Estimated by a model fitted to DFT

gallium arsenide, Li–vacancy complex (Li_i–Va_As) | estimated HSE06 hybrid DFT | Eb (p-type limit, EF = Ev, positive if bound) 0.11 eV
silicon, Li–H complex (Li_i–H_i) | ML-predicted HSE06 hybrid DFT (remark: shallow levels aren't counted) | charge-state transition level (2+/0) referenced to the VBM 0.09 eV
tetragonal hafnium silicate [I41/amd, #141], Ni–Al complex (Ni_Si–Al_Si) | ML-predicted HSE06 hybrid DFT | Eb (Al_Si^{-} + Ni_Si^{3-} → (Al_Si–Ni_Si)^{4-}, positive if bound) -0.87 eV
ordered ferroelectric Hf0.5Zr0.5O2 [Pc, #7], interstitial Mn diffusion, triply positive | surrogate HSE06 hybrid DFT | migration barrier 2.17 eV
ZrO2 [P21/c], Cr migration by the interstitial mechanism, monoclinic, charge 0 | surrogate HSE06 hybrid DFT | migration barrier 2.35 eV
4H-silicon carbide, Be–Cl complex (Be_i–Cl_C) | ML-HSE06 hybrid DFT | Eb (Cl_C^{0} + Be_i^{0} → (Cl_C–Be_i)^{0}, positive if bound) 1.28 eV
α-Al2O3 [R-3c], O on Al's site next to a vacancy of O | surrogate HSE06 hybrid DFT (remark: shallow levels aren't counted) | charge-state transition level (3+/2+) under the CBM 6.06 eV
HfO2 [Pca21], Ca on Hf's site next to Ta on Hf's site | surrogate HSE06 hybrid DFT | Eb (neutral defects, positive if bound) 3.7 eV